# Learned estimates of DFT results for possibly hypothetical materials (not simulated directly)

| crystal | space group | theory | E$_f$ [eV atom⁻¹] |
|---|---|---|---|
| KAlMo$_2$O$_8$ | P-3m1 | ML-r2SCAN | -2.44 |